1. Fe5SiPt2 (R3): ML-DFT (r2SCAN) plasma energy ħω_p (r2SCAN) 3.77 eV
2. molybdenum containing dissolved yttrium at 900 kelvin: ML-DFT (r2SCAN) free energy of solute segregation to grain boundaries -1.40 eV
3. H-terminated diamond(111)–Ti3Pt5 interface: ML-r2SCAN with HSE06 band edges (remark: this method failed a lab check) ΦBn 4.63 eV
4. amorphous Ge36La32Ti32 oxide: ML-r2SCAN+rVV10 (remark: a learned potential made the glass) Young's modulus E 84 GPa
5. Sr3AlGa3O9 (R3): ML-DFT (r2SCAN) optical dielectric constant calculated with r2SCAN 3.11
6. plutonium monoantimonide (311) (Pm-3m): ML-DFT (r2SCAN) E_vac − EF 3.58 eV
7. a-Ge41Se36Si23: ML-r2SCAN+D3 (remark: a learned potential made the glass) formation energy per atom (ΔEf) -0.09 eV per atom
8. P21/c Ba2TiO4(10-1) on I4/mmm In(001), fit 4: ML-r2SCAN+rVV10 (remark: this method failed a lab check) ideal work of separation 0.72 J m⁻²